Note: every value here is a machine-learned estimate of the named method's result; none was calculated or measured. Some random noise has been added.

Checked the ML-predicted r2SCAN+rVV10 separation energy per unit area (after relaxation, impurity kept on the side that minimizes the energy) for the interface between Pt(111) and YOF(0001) containing boron impurities at 1.3e15 cm⁻² (remark: this method failed a lab check: a work of adhesion's change between two substrates) and got 0.6 J m-2.
Method: ML-predicted HSE; property: E_bind (neutral defects, positive = bound); structure: Br on Ge's site next to Sr on Ge's site in diamond-cubic Ge (Fd-3m); value: about 2.88 eV.
Result for Si on O's site next to interstitial Ta in monoclinic HfO2 (P21/c), ML-predicted HSE level, binding energy E_b for neutral defects (energy released on pairing): 3.0 eV.
The segregation energy (final minus initial energy as the dopant leaves the semiconductor interior for the best interface site) obtained with ML-predicted r²SCAN for selenium on a host lattice site at the interface of RhSi on Ge(001) (remark: an idealized interface) is -1.7 eV.
With ML-predicted r²SCAN, the bulk-to-interface segregation energy for arsenic substituting for Si at the junction of PtAl₂ (relaxed from COD 9009032) and Si(110) (remark: an idealized interface) is -0.56 eV.
Density functional theory with ML-predicted r2SCAN+rVV10 puts the relaxed film-substrate work of separation for polar orthorhombic hafnia-structured ZrO₂(210) coated with TiN(001), with 12.1 chlorine atoms per square nanometre at the boundary (remark: this method failed a lab check: a work of adhesion's change between two substrates) at about 0.94 J m-2.
For a system consisting of a Hf–B defect pair (Hfᵢ–B_Ge) in zinc-blende Si₀.₅Ge₀.₅ (an ordered alloy), the ML-predicted HSE binding energy (positive if they attract) (between neutral defects) is 1.7 eV.
For one zinc atom in an interstitial position at the interface that SiGe(001) forms with Gd (remark: an idealized interface), the interface segregation energy (referenced to the dopant inside the semiconductor, negative if the best interface site attracts it) expected from ML-predicted r²SCAN is -2.1 eV.
The table lists the ML-predicted HSE binding energy (positive if they attract) (between neutral defects) for the (P_W + O_S) complex in 2H-tungsten disulfide (P6_3/mmc) as about 0.4 eV.
The relaxed work of separation obtained with ML-predicted r2SCAN+rVV10 for Pd(111) on KTaO₃(110) with hydrogen at a dose of 5.9e14 cm^-2 where the two meet (remark: this method failed a lab check: a work of adhesion's change between two substrates) is 0.8 J m-2.
Within ML-predicted HSE, the binding energy Eb for neutral pair from neutral constituents (> 0 is attractive) for the (In_Si + Sc_Si) complex in diamond cubic Si comes to 0.8 eV.
For the Eb for neutral defects (positive = bound) of Sc replacing Ge neighboring B replacing Si (Sc_Ge–B_Si) in zincblende Si0.5Ge0.5 (an ordered alloy), ML-predicted HSE yields 0.9 eV.
